At the ML-r²SCAN+rVV10 level, Ag2CaGeTe2Se2 [Fmm2] shows a vibrational free energy (50 K) of 19.5 meV/atom.

At the ML-r2SCAN meta-GGA level, In₂Ag₃SO₄F₇ [#215] shows a vibrational free energy (50 K) of 55.6 meV/atom.

At the ML-r2SCAN meta-GGA level, Cu₂ZnGeSe₂S₂ [#5] shows a vibrational free energy (50 K) of 32.8 meV/atom.

According to ML-r2SCAN meta-GGA, BaWTeO₆ [#149] has a vibrational free energy (50 K) of 60.4 meV/atom.

At the ML-r2SCAN meta-GGA level, MgScNb₂N₅ [#8] shows a vibrational free energy (50 K) of 73.1 meV/atom.

At the ML-r2SCAN meta-GGA level, Ni₃Ag₂Br₇F [#12] shows a vibrational free energy (50 K) of 22.5 meV/atom.

At the ML-r2SCAN meta-GGA level, SrCaAg4Ir2F16 [P2/m] shows a vibrational free energy (50 K) of 43.0 meV/atom.

According to ML-r2SCAN meta-GGA, GdLuS₃ [#63] has a vibrational free energy (50 K) of 33.5 meV/atom.